Approximate values from a learned model for materials that may not exist (not first-principles results)

ML-r2SCAN meta-GGA run on CsRbAs2O4 [C2] finished: electron effective mass = 1.54 m_0
ML-r2SCAN meta-GGA run on film of Nb3Co on a-ZrO2, with 7 interfacial O atoms per nm² (remark: a learned potential made the glass) finished: unrelaxed W_sep = 3.01 J m⁻²
ML-r2SCAN meta-GGA run on La3AuIn2 [Pmn2_1] finished: electron-phonon resistivity at 300 K = 159 μΩ cm
ML-r2SCAN+rVV10 with HSE06 band edges run on P63/mmc Be(0001) on C2/m Lu2Si2O7(010), fit 2 (remark: this method failed a lab check) finished: barrier height Φ_Bn = 3.20 eV